Please note that all values here are machine-learned estimates of the indicated method's results, not actual calculations or measurements. Some random noise has been added.

When the nearest-neighbour configuration of an extra Zn atom between lattice sites and H at an interstitial site in tetragonal SrTiO3 is treated with surrogate HSE06, the pair dissociation energy (energy needed to split the neutral pair into isolated neutral defects) is about 1.0 eV.
Our surrogate HSE06 estimate of the association energy (energy released on pairing, with all species neutral) for the nearest-neighbour configuration of an extra B atom between lattice sites and Ga on the Ge sublattice in SiGe (F-43m) is about 1.2 eV.
The surrogate HSE06 number for the binding energy (cost of moving the two defects far apart, all species neutral) of the Ba_Mo substitutional defect immediately neighbouring substitutional Sn on the Mo site in monolayer MoSe2 is 1.4 eV.
Applied to a dopant-vacancy complex of composition SbSe3V in Ge (Fd-3m), surrogate HSE06 gives the full dissociation energy (cost of separating the cluster into a vacancy and individual dopants, all neutral) as 8.01 eV.
The predicted dopant segregation energy for the HfGe2 (C49)/Si(110) heterointerface hosting an interstitial N atom (remark: an idealized interface), using surrogate r2SCAN, is -2.1 eV.
For a system consisting of the interface between K(110) and rock salt-type MgO(110) containing F at a coverage of 2.00 ML (remark: this method failed a lab check: a work of adhesion's change between two substrates), the surrogate r2SCAN+rVV10 relaxed separation work (lower of the values for leaving the impurity on the film or on the substrate) is 1.38 J/m².
System: a pair of adjacent defects in BeO comprising the As-on-Be substitution and a single Nb interstitial; functional: surrogate HSE06; binding energy (drop in energy from two distant neutral defects to one neutral pair): 3.2 eV.
The surrogate HSE06 functional places the neutral binding energy (referenced to the two isolated neutral defects, positive if pairing is favoured) for the Cr_i defect in the first coordination shell of Li on a host lattice site in germanium at 2.1 eV.
Our surrogate HSE06 estimate of the sequential binding energy (energy with which the preformed neutral cluster holds one further neutral interstitial) for silicon containing an extra Sc atom between lattice sites attached to a dopant-vacancy complex of composition Ge3V is 3.3 eV.
For a system consisting of a pair of adjacent defects in SiC (P63mc) comprising substitutional Se on the C site and a vacant C site, the surrogate HSE06 pair dissociation energy (energy needed to split the neutral pair into isolated neutral defects) is 2.63 eV.
With exchange and correlation described by surrogate HSE06, the total association energy (energy released when the vacancy and all dopants come together, all species neutral) for a single Al2V defect in germanium is 1.0 eV.
